Estimated by a model fitted to DFT

## film of WN(10-10) on Co2FeAl(110)
ML-estimated r2SCAN+rVV10 results
interfacial work of separation: 2.78 J/m2

## film of NbIr(100) on Mo5Si3(110)
ML-estimated r2SCAN+rVV10 results
interfacial work of separation: 4.83 J/m2

## film of Pt(100) on Ac(110)
ML-estimated r2SCAN+rVV10 results
interfacial work of separation: 4.11 J/m2

## Fm-3m PbS(100) on Fm-3m PbF2(111)
ML-estimated r2SCAN+rVV10 results
interfacial work of separation: 0.38 J/m2

## CoAl(110)/CoSi2(111)
ML-estimated r2SCAN+rVV10 results
remark: this method has passed no lab check, and failed one on pairs that react
interfacial work of separation: 3.65 J/m2

## film of Cu2ZnGeTe4(001) on BaO(100)
ML-estimated r2SCAN+rVV10 results
interfacial work of separation: 0.99 J/m2

## film of HoRh(111) on K(111)
ML-estimated r2SCAN+rVV10 results
interfacial work of separation: 1.07 J/m2

## film of Sb(01-15) on GaSb(110)
ML-estimated r2SCAN+rVV10 results
remark: this method failed a lab check: work of separation
interfacial work of separation: 0.46 J/m2